Estimated by a model fitted to DFT

- w-AlN, first-neighbour pair formed by the Na interstitial and Cl at an interstitial site: ML-HSE06 (remark: shallow levels aren't counted) +2/+1 level, VBM-referenced 2.6 eV
- BeO, Ru on interstitial sites carrying total charge 0, wurtzite: ML-estimated r2SCAN rate-limiting migration barrier 1.04 eV
- zinc-blende AlAs, F substituting for As as a nearest neighbour of Sn on the Al sublattice: ML-estimated HSE06 (remark: shallow levels aren't counted) transition level for +2/+1 relative to the VBM 0.28 eV
- cubic GaAs, N at an interstitial site as a nearest neighbour of Ba on the Ga sublattice: ML-predicted HSE06 energy released by the reaction Ba_Ga(-1) + N_i(-1) → Ba_Ga–N_i(-2) -0.09 eV
- monoclinic HfO2, complex of the Be_Hf substitutional defect and one Hf atom in place of a host O atom at nearest-neighbour separation: ML-predicted HSE06 binding energy (positive if they attract) (Be_Hf(-2) + Hf_O(+6) → Be_Hf–Hf_O(+4)) 5.34 eV
- zinc-blende InP [F-43m], Sc_In-V_P pair: ML-predicted HSE06 (remark: shallow levels aren't counted) thermodynamic +1/-1 level above the valence band 1.11 eV
- rutile SnO2, As on the O sublattice with substitutional Sb on the Sn site as its nearest neighbour: surrogate HSE06 charge-neutral pair binding energy 1.37 eV
- LaAlO3, Si_i in the +4 charge state, rhombohedral: ML-predicted r2SCAN activation energy for migration 2.37 eV
- α-quartz SiO2 [P3221], Te_O substitution beside a Sc_Si substitution: estimated HSE06 (remark: shallow levels aren't counted) ε(+1/0) measured down from the conduction band edge 5.06 eV
- bulk 2H-MoS2, Ga on the Mo site paired with Ti on the Mo site: ML-predicted HSE06 (remark: shallow levels aren't counted) depth of the -1/-2 level below the CBM 0.93 eV
- SiC [P63mc], -2 state of I(C) diffusing via V(C), 4H: estimated r2SCAN migration enthalpy 4.03 eV
- zinc-blende GaP [F-43m], single Be interstitial adjacent to O on the P sublattice: ML-predicted HSE06 pair binding energy for a Fermi level at the conduction band's bottom 1.05 eV
- monoclinic Ga2O3, N_O substitutional defect paired with Te at a site normally held by O at nearest-neighbour distance: estimated HSE06 binding energy, neutral complex from neutral partners 0.29 eV
- Ge [Fd-3m], diffusing Mg interstitials carrying total charge 0, diamond-cubic: estimated r2SCAN activation energy for migration 1.1 eV
- cuprite Cu2O, Te_O-V_Cu complex: ML-predicted HSE06 binding energy for all-neutral constituents 2.29 eV
- BAs, Si_i [+4], zinc-blende: surrogate r2SCAN migration barrier 2.53 eV
- TiC, substitutional Ru on the C sublattice diffusing with a C vacancy, rock-salt: surrogate r2SCAN migration enthalpy 4.6 eV
- wurtzite GaN [P63mc], nearest-neighbour configuration of Na at a site normally held by Ga and Na occupying one Ga site: ML-estimated HSE06 binding energy (positive if they attract) (between neutral defects) 1.42 eV
- monoclinic ZrO2, Sr replacing a Zr atom next to a vacant Zr site: ML-HSE06 (remark: shallow levels aren't counted) (-4/-6) level measured from the valence band maximum 2.79 eV
- 2H-WSe2, Ti on the W sublattice and C occupying one Se site on neighbouring sites: surrogate HSE06 binding energy (positive if they attract) (C_Se(-1) + Ti_W(-1) → C_Se–Ti_W(-2)) -0.13 eV
- diamond, nearest-neighbour configuration of an interstitial K atom and O substituting for C: ML-estimated HSE06 (remark: shallow levels aren't counted) ε(+2/+1) referenced to the valence band edge 0.56 eV
- rutile TiO2 [P42/mnm], fluorine at an oxygen site next to a nitrogen interstitial: ML-estimated HSE06 complex binding energy for total charge 0 0.18 eV
- zinc-blende ZnSe, first-neighbour pair formed by Nb on the Zn sublattice and substitutional Be on the Zn site: ML-HSE06 binding energy of the complex formed via Be_Zn(0) + Nb_Zn(0) → Be_Zn–Nb_Zn(0) 0.11 eV
- zinc-blende ZnTe, Sr_Zn-H_i pair: ML-predicted HSE06 energy released by the reaction Sr_Zn(0) + H_i(+1) → Sr_Zn–H_i(+1) 0.28 eV
- rock-salt MgO, nearest-neighbor pair of a Cr_i interstitial and Ti in place of one Mg atom: surrogate HSE06 fixed-charge binding energy for Ti_Mg(+1) + Cr_i(+1) → Ti_Mg–Cr_i(+2) 0.02 eV
- bixbyite In2O3, B_In-Ca_In pair: ML-estimated HSE06 binding energy with pair and constituents neutral 0.92 eV
- TiN, Re_N bound to a nearest-neighbour N vacancy, rock-salt: ML-estimated r2SCAN migration enthalpy 3.93 eV
- silicon, interstitial Mn next to interstitial Na: estimated HSE06 (remark: shallow levels aren't counted) transition level below conduction band (+1/0) 0.08 eV
- hexagonal La2O3, nearest-neighbor pair of interstitial fluorine and rhenium in place of one lanthanum atom: ML-predicted HSE06 (remark: shallow levels aren't counted) E_C − ε(0/-1) 1.37 eV
- alpha-Al2O3 [R-3c], Ge substituting for Al next to In at an Al site: ML-estimated HSE06 (remark: shallow levels aren't counted) transition level above valence band (-1/-3) 7.67 eV
- zinc-blende ZnS, Be_Zn-Si_Zn complex: ML-estimated HSE06 equilibrium binding energy at the valence band's top 0.1 eV
- rutile GeO2 [P42/mnm], nearest-neighbor pair of Ga substituting for Ge and Ca in place of one Ge atom: ML-HSE06 binding energy (positive if they attract) (Fermi level at the conduction band's bottom) -0.85 eV